crystal; theory; remark; interface separation energy [J m-2]
Fm-3m Na2Se(111) on P-3m1 HfSe2(0001); ML-r2SCAN+rVV10; this method failed a lab check; 0.3
P63/mmc ScAl3C3(0001) on R-3 ZnSnF6(01-12); ML-r2SCAN+rVV10; this method failed a lab check; 2.0
Fm-3m BaTe(100) on R3c ZnSnO3(11-20); ML-r2SCAN+rVV10; this method failed a lab check; 1.0
rhombohedral KNdTe2 (0001) on top of rhombohedral Al4C3 (0001); ML-r2SCAN+rVV10; this method failed a lab check; 0.2
hexagonal Ru (0001) on top of orthorhombic Ag3PSe4 (010); ML-r2SCAN+rVV10; this method failed a lab check; 2.2
I-42d AgAlTe2(101) on Fm-3m Li2Te(111); ML-r2SCAN+rVV10; this method failed a lab check; 0.3
rhombohedral LaCuO3 (11-20) on top of hexagonal CdS (10-10), lattice match 2; ML-r2SCAN+rVV10; this method failed a lab check; 0.9
rhombohedral MoS2 (0001) on top of α-SeO2 (100); ML-r2SCAN+rVV10; this method failed a lab check; 0.2
rhombohedral NaTlO2 (10-14) on top of cubic InP (110); ML-r2SCAN+rVV10; this method failed a lab check; 0.9
hexagonal Ru (0001) on top of cubic Laves phase NdPt2 (111); ML-r2SCAN+rVV10; this method failed a lab check; 3.8
orthorhombic NbB (111) on top of trigonal Sb2Te (0001); ML-r2SCAN+rVV10; this method failed a lab check; 1.5
brownmillerite-type Ca2Al2O5 (010) on top of tetragonal Cu2HgSiTe4 (110); ML-r2SCAN+rVV10; this method failed a lab check; 0.8
body-centered tetragonal In (101) on top of bcc V (110), lattice match 4; ML-r2SCAN+rVV10; this method failed a lab check; 2.8
zircon-type TaBO4 (110) on top of hexagonal MgB2 (10-11); ML-r2SCAN+rVV10; this method failed a lab check; 1.8
P63mc ZnO(11-20) on I-42m Cu2ZnGeS4(001); ML-r2SCAN+rVV10; this method failed a lab check; 1.0
R-3c AlF3(0001) on Imma MgB7(001); ML-r2SCAN+rVV10; this method failed a lab check; 1.6
Fm-3m BaF2(110) on P3121 AlAsO4(10-12), fit 2; ML-r2SCAN+rVV10; this method failed a lab check; 1.2
I4/mmm NbPd3(101) on P21/c Ba2TiO4(10-1); ML-r2SCAN+rVV10; this method failed a lab check; 1.9
I4/mcm Ta2B(001) on P4mm BaTiO3(100); ML-r2SCAN+rVV10; this method failed a lab check; 3.3
I4/mmm In(101) on P63/mmc MnTe(10-12); ML-r2SCAN+rVV10; this method failed a lab check; 0.7
monoclinic Hf2Te (001) on top of orthorhombic Pt2Ge3 (100); ML-r2SCAN+rVV10; this method failed a lab check; 1.8
tetragonal Hf2Ge (211) on top of hexagonal Pt2Si3 (0001); ML-r2SCAN+rVV10; this method failed a lab check; 3.2
orthorhombic YCuS2 (100) on top of chalcopyrite MgGeP2 (001); ML-r2SCAN+rVV10; this method failed a lab check; 1.0
hexagonal AlB2 (10-11) on top of ferroelectric orthorhombic HfO2 (100); ML-r2SCAN+rVV10; this method failed a lab check; 1.6